Task: estimate the ML-r2SCAN+rVV10 result for FeGe$_2$Se$_6$ (C2/m).
Answer: vibrational free energy at 298 K -30 meV per atom